Estimated by a model fitted to DFT

With surrogate HSE06, we obtain for the Sr_La–Ni_i pair in hexagonal lanthanum oxide (P-3m1) a binding energy (positive if they attract) (between neutral defects) of 2.83 eV.
With estimated r2SCAN, we obtain for Au migration by the interstitial mechanism in GaP (F-43m) (zinc-blende, charge -1) a migration barrier of 0.7 eV.
Calculations on Cr hopping between interstitial positions in monoclinic zirconia (P21/c) (q = +6) with estimated r2SCAN yield a migration barrier of 2.05 eV.
With ML-HSE06, we obtain for a vacancy of O next to interstitial Cu in alpha-quartz SiO2 (P3221) a binding energy (positive if they attract) (v_O(0) + Cu_i(+1) → v_O–Cu_i(+1)) of 0.85 eV.
Calculations on the F_i–Li_i pair in 4H-silicon carbide with estimated HSE06 yield a binding energy (positive if they attract) (F_i(-1) + Li_i(+1) → F_i–Li_i(0)) of 1.09 eV.
With estimated HSE06, we obtain for Si on Ga's site next to Y on Ga's site in beta-Ga2O3 (C2/m) a binding energy (positive if they attract) (Fermi level at the host's own trapped hole's level) of 0.1 eV.
With ML-HSE06, we obtain for the Zn_Y–C_i pair in cubic yttrium oxide (Ia-3) a binding energy (positive if they attract) (Zn_Y(-1) + C_i(0) → Zn_Y–C_i(-1)) of 1.19 eV.
With ML-HSE06, we obtain for Mn hopping between interstitial positions in orthorhombic disilicon dinitride oxide (Cmc21) (q = +2) a migration barrier of 0.44 eV.